These calculated values have been blurred a little, so none is exact.

Estimated activation energy of the diffusion coefficient for the copper–vacancy pair moving on the silver sublattice in fcc Ag (approximate r2SCAN): 1.83 eV.
The entry for the Ga-doped a-Ti0.50Si0.50/Si contact (wide sample 3, dopant on Si site 6 in plane 2, coordination: 2 Ti + 4 Si) records the approximate r2SCAN (VASP, unrelaxed, cutoff ev: 500, datasets: semicore) change in electron barrier height (ΔΦB,n) as about 0.15 eV.
What does approximate HSE06 give for the association energy for neutral defects (isolated defects minus complex) of the beryllium-lithium pair (Be(Ga)–Li(i)) in wurtzite GaN (P6_3mc, hexagonal)? about 3.74 eV.
The entry for the nitrogen-nitrogen pair (N(O)–N(O)) in anatase TiO2 (remark: N_O–N_O(+8) has rearranged away from the named sites; N_O–N_O(+8) may not be converged; a level of N_O–N_O may be missing) records the approximate HSE06 metastable (8+/7+) level's depth below the conduction band minimum as 1.84 eV.
What does approximate r2SCAN+rVV10 give for the ideal work of separation (W_sep) of HfB2(10-11) on an AlAs(110) substrate (remark: this method failed a lab check: work of separation)? about 2.0 J m⁻².
Q: What is the approximate r2SCAN change in band lineup (In0.5Al0.5As minus InP) for boron sitting on aluminum or indium sites where the In0.5Al0.5As layer meets the underlying InP(001) (1.43×10¹⁴ cm⁻²)? A: 0.00 eV.
According to approximate r2SCAN, the highest transition-state energy among solute hops for the palladium–vacancy pair moving on the titanium sublattice in C54 TiSi2 equals about 1.6 eV.
The value we adopt for the approximate r2SCAN segregation free energy at grain boundaries (ΔF_seg) of Ru alloyed with Tl (T = 450 K) is about -0.91 eV.
For reference, the approximate r2SCAN (VASP, relaxed, force limit: 0.01, spin orbit: False) change in electron barrier height (ΔΦB,n) for Sb for Si in plane 5 (site 1, with 4 Si as neighbours) at a contact of amorphous Mo0.33Si0.67 on Si, sample 3 is -1.20 eV.
